Properties predicted by machine learning for real and hypothetical materials (not simulated directly).

We ran ML-r2SCAN on largely disordered Ba3Al on amorphous Al2O3 (remark: a learned potential made the glass) and found that its unrelaxed work of adhesion is 2.70 J m-2.
We ran ML-r2SCAN on a Ga₃Sr/amorphous HfSiO₄ stack (remark: a learned potential made the glass) and found that its unrelaxed work of adhesion is 1.53 J m-2.